Estimated by a model fitted to DFT

ML-estimated HSE06 predicts that substitutional Cl on the Si sublattice paired with a Ga_Si substitution in diamond cubic Si in Fd-3m has a binding energy (Fermi level at the conduction band's bottom) of 1.15 eV.

estimated HSE06 predicts that a complex of one W atom in place of a host Ga atom and the Zr_Zn substitutional defect at nearest-neighbour separation in InGaZnO4 in P2/m (an ordered alloy) has a stabilization energy of the pair in W_Ga(+3) + Zr_Zn(+2) → W_Ga–Zr_Zn(+5) of -1.49 eV.

ML-HSE06 gives the Y-on-Ga substitution paired with an extra F atom between lattice sites at nearest-neighbour distance in zinc-blende GaP (remark: shallow levels aren't counted) a transition level above valence band (+1/-1) of 0.37 eV.

surrogate HSE06 predicts that the first-neighbour pair formed by Sc substituting for Si and one Fe atom in an interstitial position in 4H-SiC has an association energy for Sc_Si(-1) + Fe_i(0) → Sc_Si–Fe_i(-1) of 0.47 eV.

estimated r2SCAN predicts that Si-site Sc with an adjacent Si vacancy in NiSi2 in Fm-3m (fluorite-type) has a diffusion barrier of 2.03 eV.

ML-estimated HSE06 predicts that a nearest-neighbor pair of a F_i interstitial and strontium replacing a hafnium atom in polar orthorhombic HfO2 has a stabilization energy of the pair in Sr_Hf(-2) + F_i(-1) → Sr_Hf–F_i(-3) of 0.42 eV.

ML-HSE06 gives a Li_i interstitial beside a N atom occupying a Ge site in germanium a binding energy associated with N_Ge(-1) + Li_i(+1) → N_Ge–Li_i(0) of 0.98 eV.

ML-HSE06 gives substitutional Re on the Zn site as a nearest neighbour of a single Sc atom replacing Zn in zinc-blende ZnSe in F-43m a Fermi-level-dependent binding energy at mid-gap of -0.17 eV.

estimated HSE06 gives Y occupying one Ga site and Cl at an interstitial site side by side in wurtzite GaN a binding energy associated with Y_Ga(0) + Cl_i(-1) → Y_Ga–Cl_i(-1) of 0.58 eV.

ML-predicted r2SCAN predicts that W atom at an interstitial site, q = 0 in InP (zinc-blende) has a migration enthalpy of 1.11 eV.

ML-estimated HSE06 gives the Ca_Zr-V_Zr pair in the -6 charge state in monoclinic ZrO2 a migration barrier of 2.48 eV.

surrogate r2SCAN gives Bi in interstitial configuration carrying total charge -1 in zinc-blende GaAs an energy barrier for diffusion (excluding formation) of 0.99 eV.

ML-HSE06 gives the Ga-on-Hf substitution paired with the Sc_Hf substitutional defect at nearest-neighbour distance in Hf0.5Zr0.5O2 in hafnia's polar orthorhombic form, with Hf and Zr in alternate (001) planes (remark: shallow levels aren't counted) a transition level above valence band (-2/-4) of 5.41 eV.

surrogate HSE06 predicts that Li on Al's site next to interstitial Na in rhombohedral LaAlO3 has a neutral complex dissociation energy of 5.08 eV.

ML-estimated DFT-HSE06 gives interstitial Co next to interstitial vanadium (V, which isn't a vacancy) in α-Al2O3 in R-3c (remark: shallow levels aren't counted) a transition level above valence band (+3/+2) of 3.47 eV.

estimated HSE06 predicts that a nearest-neighbor pair of a Na_i interstitial and chlorine in place of one sulfur atom in bulk 2H-WS2 has a binding energy of the complex formed via Cl_S(0) + Na_i(+1) → Cl_S–Na_i(+1) of -0.07 eV.

ML-predicted HSE06 gives a Sc_Al substitution next to a Co interstitial in wurtzite AlN in P63mc a binding energy of the neutral pair of 0.52 eV.

surrogate HSE06 gives substitutional silver on the germanium sublattice next to an oxygen atom at an interstitial site in SiGe, ordered as zinc blende (the real alloy is random) a binding energy at E_F = mid-gap of 0.55 eV.

ML-estimated r2SCAN predicts that W on interstitial sites in the +1 charge state in GeO2 in P42/mnm (rutile) has a migration barrier of 1.71 eV.

surrogate r2SCAN predicts that interstitial As atoms in the +5 charge state in hexagonal La2O3 has a kinetic barrier to long-range diffusion of 2.07 eV.

ML-estimated HSE06 predicts that the N_O-K_i complex in c-In2O3 has an energy lowering upon pairing, N_O(+3) + K_i(+1) → N_O–K_i(+4) of -1.02 eV.

ML-estimated HSE06 gives N on O's site next to interstitial Li in bixbyite Sc2O3 a binding energy (positive if they attract) (N_O(-1) + Li_i(+1) → N_O–Li_i(0)) of 0.52 eV.

surrogate HSE06 predicts that fluorine on the arsenic site paired with gallium substituting for boron in zinc-blende BAs (remark: shallow levels aren't counted) has a transition level above valence band (0/-1) of 1.38 eV.

estimated HSE06 predicts that La at a Mg site paired with a K interstitial in periclase (MgO) has a binding energy (positive if they attract) (La_Mg(+1) + K_i(+1) + 2 e⁻ → La_Mg–K_i(0)) of 0.01 eV.